These calculated values have been blurred a little, so none is exact

monoclinic hafnium oxide [P21/c, monoclinic], calcium dopant on a hafnium site (Ca_Hf) by approximate HSE06 hybrid DFT (remark: the host may rearrange around Ca_Hf(0)) => charge-state transition level (2-/0) referenced to the VBM 1 eV
θ-alumina [C2/m, monoclinic], magnesium dopant on an aluminum site next to a silicon dopant on an aluminum site (Mg_Al–Si_Al) by approximate HSE06 hybrid DFT => complex binding energy for neutral defects (positive means attraction) 5.86 eV